Learned estimates of DFT results for possibly hypothetical materials

Calculations on a (100) slab of schafarzikite-type MnSb2O4 (from the bulk band edges) with ML-HSE06 hybrid DFT yield an ionization potential of 6.4 eV.